Estimated by a model fitted to DFT

Calculations on the Fe_Hf-V_O complex in monoclinic HfO2 (P21/c) with ML-HSE06 yield an equilibrium binding energy at mid-gap of 1.36 eV.